{"compound": "Ru3Ni", "space_group": "I4/mmm, tetragonal", "method": "ML-r2SCAN", "remark": "probably metallic, and in good metals electrons carry most of the heat", "amorphous limit of the lattice thermal conductivity [W/(m·K)]": 1.42}
{"compound": "CuZrPdV3", "space_group": "Pmma, orthorhombic", "method": "ML-r²SCAN+rVV10", "real dielectric function ε_1(633 nm)": -0.1}
{"compound": "LuTaO4 (lutetium tantalate)", "space_group": "P2/c, monoclinic", "method": "ML-r²SCAN+U", "elastic tensor component C33 [GPa]": 323}
{"compound": "K6Ba3Nb4Sb2O21", "space_group": "I4/mmm, tetragonal", "system": "at 300 K", "method": "ML-r2SCAN", "off-diagonal contribution to lattice thermal conductivity in percent": 16.0}
{"compound": "double perovskite Ca2LuTaO6", "method": "ML-r²SCAN shifted to the HSE06 gap", "threshold energy for direct absorption of 10 per micrometer [eV]": 5.97}
{"compound": "Ti2Co2ZnIrO2", "space_group": "P2/m, monoclinic", "method": "ML-r2SCAN", "σ_abs/V for a small spherical nanoparticle in water at λ = 400–700 nm [μm²/μm³]": 11.2}
{"compound": "Ba4LiZrVO9", "space_group": "P-1, triclinic", "method": "ML-r2SCAN", "effective mass of holes in the c direction [mₑ]": 4.8}
{"compound": "CaBe32Ni7S5O35", "space_group": "P3, trigonal", "method": "ML-r2SCAN", "highest longitudinal piezoelectric constant e [C/m²]": 0.33}
{"compound": "Ca3LaSe4", "space_group": "Cmmm, orthorhombic", "method": "ML-r²SCAN+rVV10", "α_s (opaque sample) [%]": 72.5}
{"compound": "Pt5Au4Bi", "space_group": "P4/mmm, tetragonal", "method": "ML-r2SCAN", "remark": "probably metallic, and in good metals electrons carry most of the heat", "amorphous limit of the lattice thermal conductivity [W/(m·K)]": 0.490}
{"compound": "Ca2IrAg", "space_group": "P4/mmm", "method": "ML-r2SCAN", "elastic tensor component C11 [GPa]": 100}
{"compound": "CsRb2Tl3SiSe5", "space_group": "Cc, monoclinic", "method": "ML-r²SCAN+rVV10 and r²SCAN", "Fröhlich coupling constant α for electrons": 2.83}
{"compound": "Y6HfO12", "space_group": "Pa-3", "method": "ML-r2SCAN", "phonon contribution to the Helmholtz free energy (T = 600 K) [meV/atom]": -64}
{"compound": "ScRuAg4", "space_group": "P4/mmm, tetragonal", "method": "ML-r2SCAN", "maximum spin moment within an atomic sphere [Bohr magnetons]": 0.65}
{"compound": "Zr2V2SnBiN2", "space_group": "P6_3mc, hexagonal", "method": "ML-r2SCAN", "electron spin polarisation at ε_F [%]": 9}
{"compound": "Si4Ni3Pt", "space_group": "Pmma, orthorhombic", "method": "ML-r2SCAN", "DOS at E_F [per eV per atom]": 0.287}
{"compound": "junction between In0.9375Al0.0625As0.8125Sb0.1875 and Hg0.625Cd0.375S0.25Se0.75, pseudomorphic on ZnTe(001)", "method": "ML-HSE06 with spin–orbit coupling", "predicted band gap of In0.9375Al0.0625As0.8125Sb0.1875 [eV]": 0.197}
{"compound": "NaZnGe", "space_group": "P4/nmm, tetragonal", "method": "ML-r2SCAN", "elastic tensor component C11 [GPa]": 85}
{"compound": "TlGe2O2Cl7", "space_group": "Pmmn, orthorhombic", "method": "ML-r²SCAN+U+rVV10", "θ_D (from mean phonon frequency) [K]": 427}
{"compound": "Ta4Mo4W", "space_group": "I4/mmm, tetragonal", "method": "ML-r2SCAN", "average interband ε₂ between 800 and 2500 nm": 37.3}
{"compound": "CuPt2Te4", "space_group": "C2/m, monoclinic", "method": "ML-r2SCAN", "ε_2 at 633 nm": 18.0}
{"compound": "ordered Mg0.5Hg1.5In", "space_group": "P-6m2, hexagonal", "method": "ML-r2SCAN", "reflectance (λ = 450 nm) [%]": 83.5}
{"compound": "NiCd2Te3", "space_group": "P2_1/m, monoclinic", "method": "ML-r²SCAN+rVV10", "maximum spin moment within an atomic sphere [Bohr magnetons]": 0.80}
{"compound": "LaYPtAg", "space_group": "F-43m, cubic", "method": "ML-r2SCAN", "reflectance (λ = 633 nm) [%]": 42.3}
{"compound": "Hf2Mn3Ni2Ge3O20", "space_group": "P4_2/m, tetragonal", "system": "at 300 K", "method": "ML-r2SCAN", "median τ of heat-carrying phonons [ps]": 16.0}
{"compound": "Ir2Pd3Rh4", "space_group": "Cmce, orthorhombic", "method": "ML-r2SCAN", "CIE L*": 90.9}
{"compound": "CsAlHF3", "space_group": "P-3, trigonal", "method": "ML-r²SCAN+rVV10", "volume per atom [A^3/atom]": 15.5}
{"compound": "Cu5Mo4O12", "space_group": "C2/m, monoclinic", "method": "ML-r2SCAN", "magnitude of the spin polarization at the Fermi level [%]": 79.8}
{"compound": "Ca4FePt15", "space_group": "P4/mmm, tetragonal", "method": "ML-r2SCAN", "ρ × λ (best axis) [×10⁻¹⁶ Ω m²]": 10.9}
{"compound": "MgSnWO6 (0001) surface", "space_group": "P-31c, trigonal", "method": "ML-r2SCAN", "predicted surface bandgap E_g [eV]": 2.87}
{"compound": "Li3HoAl8Ga5Cu12", "space_group": "Pm-3m, cubic", "method": "ML-r2SCAN", "tensile modulus [GPa]": 152}
{"compound": "Ba2Ge", "space_group": "P-62m, hexagonal", "method": "ML-r2SCAN", "elastic tensor component C12 [GPa]": 19}